Estimates, from a fitted model

Columns: ML-estimated characteristic Debye temperature [K]; ML-estimated atomic volume [Å^3]
CeCo₃P₄O₁₂ is 471 12.17
AgCd2AlSe4 is 193 25.9
Te$_2$Co$_{0.9207}$Ir$_{0.0093}$ is 273 21.8
TaNb$_2$Ge$_4$ is 397 16.43
Zn$_{1.96}$Cu$_{0.04}$Mo$_3$O$_8$ is 481 10.97
AgPbNO is 165 17.41
Y0.48Al0.52B2Rh3 is 496 12.10
CeGeZn is 299 22.7